Estimated by a model fitted to DFT

crystal  space group  system  functional  remark  result
Ge  -  S–Be defect pair (S_Ge–Be_i)  ML-predicted DFT-HSE06  -  association energy (positive = bound) for Fermi level in the middle of the gap 1.33 eV
rutile TiO2  P42/mnm  In on Ti's site next to Li on Ti's site  ML-DFT-HSE06  -  association energy (positive = bound) for In_Ti[−] + Li_Ti[−] -> (In_Ti-Li_Ti)[2−] 0.09 eV
HfSiO4  I41/amd  Al on Hf's site next to P on O's site  ML-estimated DFT-HSE06  -  association energy (positive = bound) for Al_Hf[−] + P_O[−] -> (Al_Hf-P_O)[2−] 0.07 eV
α-Al2O3  R-3c  F–Cu defect pair (F_O–Cu_i)  ML-predicted DFT-HSE06  -  association energy (positive = bound) for F_O[+] + Cu_i[−] -> (F_O-Cu_i)[0] 1.78 eV
Ga1 Sb1  -  interstitial Co (Co_i) diffusion, q = 0  surrogate DFT-r2SCAN  -  migration barrier 0.28 eV
hexagonal La2O3  P-3m1  Sr–W defect pair (SrLa–WLa)  estimated DFT-HSE06  -  association energy (positive = bound) for Sr_La[−] + W_La[2−] -> (Sr_La-W_La)[3−] -0.09 eV
N1 Ti1  -  N-vacancy-assisted migration of N-site Al  ML-estimated DFT-r2SCAN  -  migration barrier 3.82 eV
tetragonal SrTiO3  I4/mcm  Re–Te defect pair (ReSr–TeO)  ML-predicted DFT-HSE06  shallow levels aren't counted  E(0/+) - E_VBM 2.95 eV
baddeleyite-type HfO2  -  B–La defect pair (BHf–LaHf)  ML-estimated DFT-HSE06  -  association energy (positive = bound) for neutral defects 1.98 eV
Si  -  interstitial Zr (Zr_i) diffusion, q = +1  surrogate DFT-r2SCAN  -  migration barrier 2.36 eV
2H-WS2  P63/mmc  Mg on W's site next to Re on W's site  surrogate DFT-HSE06  shallow levels aren't counted  E(2−/−) - E_VBM 0.61 eV
ordered Hf0.5Zr0.5O2  Pc  Zn–Be defect pair (Zn_Hf–Be_i), chemically ordered alloy  surrogate DFT-HSE06  -  association energy (positive = bound) for Zn_Hf[2−] + Be_i[2+] -> (Zn_Hf-Be_i)[0] 1.75 eV
O4 Si1 Zr1  I41/amd  Mn–P defect pair (MnSi–PZr)  estimated DFT-HSE06  shallow levels aren't counted  E(−/0) - E_VBM 3.54 eV
h-BN  P63/mmc  Ca on B's site next to Ga on B's site  ML-predicted DFT-HSE06  -  association energy (positive = bound) for Fermi level at the conduction band minimum -0.61 eV
Ni  -  Ni-vacancy-assisted migration of Ni-site Ru  ML-estimated DFT-r2SCAN  -  migration barrier 1.5 eV
beta-Si3N4  P63/m  Ca on Si's site next to interstitial H  surrogate DFT-HSE06  -  association energy (positive = bound) for Ca_Si[2−] + H_i[−] -> (Ca_Si-H_i)[3−] -0.7 eV